Estimated by a model fitted to DFT

We ran ML-predicted HSE06 hybrid DFT on a pair made of an Y-on-La substitution and a Ti-on-La substitution (Y_La–Ti_La) in hexagonal lanthanum(III) oxide (space group P-3m1, #164) (remark: shallow levels aren't counted) and found that its (+2/+1) level relative to the valence band maximum is 0.45 eV.
We ran ML-predicted HSE06 hybrid DFT on a pair made of interstitial Cl and a Sn-on-Mo substitution (Cl_i–Sn_Mo) in 2H-molybdenum(IV) sulfide (space group P6_3/mmc, #194) and found that its pair binding energy (positive = bound) for neutral defects is 1.44 eV.
We ran ML-predicted HSE06 hybrid DFT on a pair made of interstitial Be and an Al-on-Si substitution (Be_i–Al_Si) in 4H-silicon carbide (space group P6_3mc, #186) and found that its pair binding energy (positive = bound) for (Al_Si–Be_i)^+1 from Al_Si^-1 + Be_i^+2 is 1.57 eV.
We ran ML-predicted HSE06 hybrid DFT on a pair made of interstitial C and a Sr-on-Ga substitution (C_i–Sr_Ga) in beta-gallia and found that its pair binding energy (positive = bound) for (Sr_Ga–C_i)^-1 from Sr_Ga^-1 + C_i^0 is 0.38 eV.